Crystal	Space group	System	Method	Remark	Result
ordered Hg₀.₂₅Cd₀.₇₅Te	#115	substitutional terbium impurity at the mercury site	ML-HSE06	further charges may be stable; 4f levels left out	transition level above valence band (+1/0) 1.11 eV
non-crystalline Nb₀.₈₂Si₀.₀₉Al₀.₀₉O₁.₅₈N₀.₅₃	-	-	ML-r2SCAN+rVV10	a learned potential made the glass	density 4.54 g/cm³